ML estimates for real and hypothetical materials (not simulated directly)

Calculations on cubic SiGe (110) covered by SiO2 (001) [I-42d] with ML-r2SCAN+rVV10 with HSE06 band edges yield a valence band lineup (film measured from the substrate) of -4.6 eV.